# Machine-learning estimates for materials that may not exist (not simulated directly)

We ran ML-r2SCAN meta-GGA on ordered AlTlBr₃.₅Cl₀.₅ (No. 160) and found that its hole Frohlich coupling is 8.9.
We ran ML-r2SCAN meta-GGA on MnNi₄PdGa₂ (No. 123) and found that its interband ε2 (3 eV) is 11.0.
We ran ML-r2SCAN meta-GGA on Hf(SnN2)2 (Pbcn) and found that its minimum lattice thermal conductivity is 1.35 W/(m K).
We ran ML-r2SCAN meta-GGA on Au₂GaSn₂ (No. 36) and found that its width of hyperbolic range is 0.000 eV.
When C₇H₇BrN₂O (No. 2) is calculated with ML-r2SCAN meta-GGA, the predicted gap slope with log volume is 1.15 eV.
When Mg₆ScO₈ (No. 225) is calculated with ML-r2SCAN meta-GGA, the vibrational free energy (600 K) is -27 meV/atom.
When Li₂FeAlO₄ (No. 7) is calculated with ML-r2SCAN+U shifted to the HSE06 gap, the direct absorption at 589 nm is 0.0 per μm.
We ran ML-r2SCAN+U+rVV10 and HSE06 on Rb₆MnFe₂Cl₈F₄ (No. 5) and found that its ionic permittivity is 4.24.
We ran ML-r2SCAN+U on MnGe₂O₆ (No. 65) and found that its magnon bandwidth is 8.1 meV.
When Sc₂ZrInB (No. 123) is calculated with ML-r2SCAN meta-GGA, the longitudinal sound speed is 6.41 km/s.
When Zn₁₁In (No. 8) is calculated with ML-r2SCAN+rVV10, the resistivity times mean free path along worst axis is 13.3 ×10⁻¹⁶ Ω m².
When Ti₄MoC₄ (No. 87) is calculated with ML-r2SCAN meta-GGA, the permittivity at 633 nm (ε2) is 19.2.
We ran ML-r2SCAN meta-GGA on Hf₂Ti₃Si (No. 166) and found that its states at Fermi level is 0.81 per eV per atom.
We ran ML-r2SCAN+rVV10 on the osmium(0001)–corundum-structured gallium oxide (011̄2) interface (remark: this method failed a lab check) and found that its contact angle is 117 degrees.
When K₅La₄Si₄O₁₆At (No. 82) is calculated with ML-r2SCAN meta-GGA, the mean longitudinal polar phonon is 44.9 meV.
When AsO2Cl (C2/c) (at 300 K) is calculated with ML-r2SCAN meta-GGA, the heat capacity weighted anharmonic linewidth percent of frequency is 2.50.
We ran ML-r2SCAN meta-GGA on Ca₃Zr₁₈O₁₁ (No. 8) and found that its absorption of a small sphere in water (700 to 1350 nm) is 5.66 μm²/μm³.
When Ba₂Sr(AsO₄)₂ (No. 166) is calculated with ML-r2SCAN meta-GGA, the r2SCAN gap without the coupling is 5.19 eV.
We ran ML-r2SCAN+rVV10 on amorphous Mo68B28Ti4 oxide (remark: a learned potential made the glass) and found that its mean coordination of the cations is 4.69.
We ran ML-r2SCAN meta-GGA on Ni₃Sn₂S₂ (No. 166) and found that its interband ε2 (0.5 eV) is 47.
When YbY₈NiPt (No. 123) is calculated with ML-r2SCAN meta-GGA, the Debye temperature is 205 K.
We ran ML-r2SCAN+U shifted to the HSE06 gap on RbGdMnO₃ (No. 44) and found that its predicted onset above band gap is 0.575 eV.
When Ti₂C (No. 164) is calculated with ML-r2SCAN meta-GGA, the reflectance (dip in reflectance) is 36.7 %.
When NaAsF₆ (No. 225) is calculated with ML-r2SCAN + SOC, the r2SCAN gap with the coupling is 6.56 eV.